Within ML-r2SCAN, a (11-1)-oriented Co2TiAl surface (No. 6) is found to have a WF of 4.10 eV. H in an interstitial position (H(i)) in Bi14Mo5O36 (No. 5) was studied in an ML model of the study of a defect (r²SCAN, against HSE06's band edges, with one trapped carrier's self-interaction removed) (remark: further charges may be stable), where its defect formation energy for a midgap Fermi level, minimized over the allowed atomic chemical potentials equals 0.15 eV. Within ML-r²SCAN+rVV10, a (001)-oriented Al2GeS surface (No. 115) is found to have a surface energy γ of 0.88 J/m². Within ML-r²SCAN with HSE06 band edges, F on O's site in Nd6Nb6Mo7O45 (P21) (remark: further charges may be stable; 4f levels left out) is found to have a charge-state transition level (0/1+) referenced to the VBM of 3.75 eV. Within ML-HSE06, Ta3NbBi4O16 (I41/a) is found to have an electronic dielectric constant of 5.45. the hexagonal TaB2(10-12)/orthorhombic BaZnOS(001) contact was studied in ML-r²SCAN+rVV10 with HSE06 band edges (remark: this method failed a lab check), where its E_c − E_F at the interface equals 1.25 eV. The (001) surface of Na2Mg2US6 (C2/m) was studied in ML-r²SCAN+rVV10, where its surface energy γ equals 0.43 J/m². CaCdF4 (Cmc21) was studied in ML-r2SCAN, where its electron effective mass equals 0.59 m_e. Within ML-BEEF-vdW, on RPBE's structures, a (101)-oriented SrMg3In surface (No. 12) is found to have an OH adsorption energy (BEEF-vdW) of -1.95 eV. Within ML-r²SCAN+rVV10, a-In–Zn–Ta–O (22.3 at.% In, 13 at.% Zn, 5.3 at.% Ta and 59.5 at.% O) (remark: a learned potential made the glass) is found to have an energy of formation from the elements of -1.96 eV/atom. Within ML-r2SCAN, Zr2TiAl2In3N9 (No. 82) is found to have a predicted energy gap of 2.40 eV. A Cu-on-Mn antisite (Cu(Mn)) in MnCuO2 (No. 11) was studied in ML-r²SCAN+rVV10 with HSE06 band edges (remark: further charges may be stable), where its charge-state transition level (1-/0) referenced to the VBM equals 1.14 eV.